A fitted model's guesses (not calculations).

According to ML-DFT (r2SCAN), amorphous zinc germanium hafnium tin oxide (Ge/(Zn+Ge+Hf+Sn) = 0.15, Hf/(Zn+Ge+Hf+Sn) = 0.11, Sn/(Zn+Ge+Hf+Sn) = 0.03) (remark: a learned potential made the glass) has a zero-frequency dielectric constant of 13.3.
At the ML-DFT (r2SCAN) level, amorphous S-Se-Ge (38 at.% Se and 23 at.% Ge, balance S) (remark: a learned potential made the glass) shows a zero-frequency dielectric constant of 6.36.
At the ML-DFT (r2SCAN) level, amorphous Zr87B9Fe4 (remark: a learned potential made the glass; the modulus is about 15% above a fully relaxed glass's) shows a modulus of elasticity of 69 GPa.
At the ML-r2SCAN+rVV10 level, RbLuO2 (space group R-3m, No. 166) shows a shear elastic modulus of 60 GPa.
At the ML-r2SCAN+U level, CaMnTeO6 (space group P-31c) shows an optical dielectric constant of 4.19.
According to ML-r2SCAN+U+rVV10, SrMnWO6 (space group P2_1/m, No. 11) has a B0 of 110 GPa.
According to ML-HSE06+SOC, Mg0.3125Zn0.6875O/Mg0.125Zn0.875O on ZnO(0001) (remark: this method failed a lab check) has a barrier height for holes going from the first layer to the second layer of -0.16 eV.
At the ML-DFT (r2SCAN) level, LaMnW (space group P4/nmm, No. 129) shows a plasma frequency ωp of 3.02 eV.
At the ML-DFT (r2SCAN) level, a (100)-oriented Sc3SiON3H2 surface (space group Cmc2_1, No. 36) shows an ionization energy of 4.66 eV.
At the ML-r2SCAN+rVV10 level, cubic BaMoO3(110) on top of tetragonal WSi2(101) (remark: this method failed a lab check) shows an interface separation energy of 1.87 J m⁻².
At the ML-r2SCAN+rVV10 level, a (2-10)-oriented Ga15Fe3Bi2Rh2 surface (space group P-1, No. 2) shows a work function Φ of 4.31 eV.
At the ML-r2SCAN+rVV10 level, monolayer phosphorene on Ru(0001) shows an unrelaxed interfacial cleavage energy of 3.80 J m⁻².
According to ML-DFT (r2SCAN), Sc2TiZn3 (space group P4/mmm) has a predicted bandgap of 0.00 eV.
At the ML-DFT (r2SCAN) level, CuInSiS4 (space group I-4) shows an effective mass (holes) of 2.10 m_e.
At the ML-r2SCAN+rVV10 level, amorphous Se-Sb-As-Ge (21 at.% Sb, 13 at.% As and 10 at.% Ge, balance Se) (remark: a learned potential made the glass) shows a modulus of elasticity of 17.8 GPa.
According to ML-r2SCAN+rVV10, FrGdHgTe3 (space group Cmcm, No. 63) has a predicted bandgap of 1.36 eV.
At the ML-DFT (r2SCAN) level, K3(RhO4)F (space group I4/mcm, No. 140) shows a predicted bandgap of 0.52 eV.
At the ML-DFT (r2SCAN) level, a neutral N vacancy in Sc2GaN3 (space group Cmc21) (N-rich) shows a formation energy of 3.32 eV.
At the ML-r2SCAN+rVV10 level, a (111)-oriented Na2SrTa2O7 surface (space group P4/ncc, No. 130) shows an ionization energy of 5.23 eV.
At the ML model of a dielectric-dependent hybrid+SOC level, AgNbO3/SrZr0.25Ge0.75O3 grown on LSAT(001) (remark: this method failed a lab check) shows a barrier height for holes going from the first layer to the second layer of 1.15 eV.
At the ML-r2SCAN+rVV10 with HSE06 band edges level, the TiAl(101)/Si3N4(10−10) (α-silicon nitride type) interface shows an n-SBH of 3.47 eV.
According to ML-DFT (r2SCAN), amorphous Fe-B-Ge (37 at.% B and 22 at.% Ge, balance Fe) (remark: a learned potential made the glass; the modulus is about 15% above a fully relaxed glass's) has a modulus of elasticity of 147 GPa.
According to ML-r2SCAN+rVV10 with HSE06 band edges, cubic YZn(110) deposited on cubic CoO(100) (remark: this method failed a lab check) has an n-SBH of 1.91 eV.
At the ML-hybrid DFT (HSE06) level, Rb on K's site in KBH4 (space group P42/nmc) (remark: further charges may be stable) shows a (0/+) donor level above the valence band of 1.46 eV.
According to ML-hybrid DFT (HSE06), RbTlTiO3 (space group R3m, No. 160) has a predicted bandgap of 4.14 eV.
At the ML model of a learned potential level, amorphous Te-As-Ge (23 at.% As and 17 at.% Ge, balance Te) shows a density of 5.22 g cm⁻³.
According to ML-r2SCAN+rVV10, bilayer SiS2 (remark: this method failed a lab check) has a separation work of 0.232 J m⁻².
According to ML-r2SCAN with HSE06's shift, amorphous Ni63Sr21Zr13Hf3 oxide (remark: a learned potential made the glass; this method failed a lab check) has a predicted band gap energy by the Tauc method of 4.18 eV.
According to ML-r2SCAN+rVV10, amorphous aluminum silicon boron oxide (Si/(Al+Si+B) = 0.34, B/(Al+Si+B) = 0.08) (remark: a learned potential made the glass) has a formation energy per atom of -3.04 eV/atom.
At the ML-r2SCAN with HSE06's shift level, amorphous aluminum barium lanthanum oxide (Ba/(Al+Ba+La) = 0.37, La/(Al+Ba+La) = 0.14) (remark: a learned potential made the glass; this method failed a lab check) shows a predicted band gap energy by the Tauc method of 5.16 eV.
According to ML-r2SCAN+rVV10 with HSE06 band edges, P63/mmc Tm(0001) on Pnma GeSe(100) (remark: this method failed a lab check; 4f levels left out) has an n-SBH of 0.28 eV.
At the ML-r2SCAN+rVV10 level, amorphous Ta44S26Se30 (remark: a learned potential made the glass) shows a modulus of elasticity of 77 GPa.